Throughout this document, values are a machine-learned model's estimates of what the named functional would produce, not calculations or measurements. Some random noise has been added.

With the estimated HSE06 functional, the pairwise binding energy for a complex of Zn substituting for W and an extra Mn atom on the monolayer at nearest-neighbour separation in monolayer WSe2 (remark: all defects neutral) works out to about 3.4 eV.
If you need the association energy (energy released on pairing, with all species neutral) for the nearest-neighbour pair of substitutional Zn on the Mo site and H substituting for Se in monolayer MoSe2, estimated HSE06 gives 1.4 eV.
What does estimated HSE06 give for the defect binding energy (pair and separate parts all uncharged, positive means bound) of the nearest-neighbour pair of substitutional N on the Mo site and a vacant Te site in monolayer MoTe2? about 2.5 eV.
In this work, the binding energy (energy released when two neutral defects form a neutral pair) for an extra Fe atom between lattice sites next to the Pt_i defect in HfZrO4 at the estimated HSE06 level is about 0.8 eV.
Using estimated HSE06, we find that the binding energy (energy released when two neutral defects form a neutral pair) for the B_i defect and interstitial Co side by side in TiO2 (P42/mnm) is -0.8 eV.
Estimated pair stabilization energy (energy saved by combining two neutral defects into a neutral complex) for the nearest-neighbour configuration of Sb substituting for O and an interstitial Cr atom in Si2N2O (Cmc21) (estimated HSE06): 3.9 eV.
The estimated HSE06 neutral complex binding energy for the first-neighbour pair formed by W at an interstitial site and substitutional Fe on the Ti site in SrTiO3 is 5.1 eV.
The value we adopt for the estimated HSE06 binding energy (separated minus paired, all defects neutral) of BAs (F-43m) containing a single Li interstitial and Ta at an interstitial site as nearest neighbours is about 1.0 eV.
Evaluating the pair stabilization energy (energy saved by combining two neutral defects into a neutral complex) for a pair of adjacent defects in cubic BN comprising an interstitial Na atom and Ru at an interstitial site with estimated HSE06 gives 3.6 eV.
Applied to a single Sr atom replacing Si in the first coordination shell of an extra Ag atom between lattice sites in orthorhombic Si2N2O, estimated HSE06 gives the pair binding strength (energy by which the neutral pair lies below its separate neutral constituents) as 5.9 eV.
